ML-r2SCAN+rVV10 predicts that InTiSe3 (space group P21/m) has a lowest bulk plasmon energy of 17.2 eV.
ML-r2SCAN gives FeCoPt4Ag2 (space group P4/mmm) an unscreened Drude plasma energy of 6.12 eV.
ML-r2SCAN+D4 predicts that V6Ga8Si4O35 (space group I4mm) has a predicted direct gap E_g^dir of 2.30 eV.
ML-r2SCAN+rVV10 gives ScInHfS5 (space group I41/amd) a predicted volume deformation potential of the band gap a_V of 1.62 eV.
ML-r2SCAN predicts that Ti2Nb10Ga3Co13 (space group Immm) has a lowest bulk plasmon energy of 18.6 eV.
ML-r2SCAN with spin–orbit coupling gives C8H14N2O9Ba (space group C2/c) a conduction-band spin-splitting coefficient α of 0.0000 eV Å.
ML-r2SCAN predicts that Zr6InBi3C5O2 (space group P4/nmm) has an elastic constant C66 of 96.6 GPa.
ML-r2SCAN+rVV10 predicts that HfZrCl8 (space group I-4m2) has a crystallographic density D_x of 3.38 g/cm3.
ML-r2SCAN+rVV10 shifted to the HSE06 gap predicts that C26H36Tc2O4 (space group P-1) has a direct absorption onset at α = 10 μm⁻¹ of 3.70 eV.
ML-r2SCAN gives MgAl3VMoO9 (space group Imma) a combined IR intensity of all vibrational modes of 12429 km/mol.
ML-r2SCAN with spin–orbit coupling predicts that LiSrYS3 (space group C2/m) has a CB spin splitting of 0.0 meV.
ML-r2SCAN gives Ca2InNb5 (space group Pbam) an ε_2 at 1 eV excluding the intraband (Drude) term of 43.6.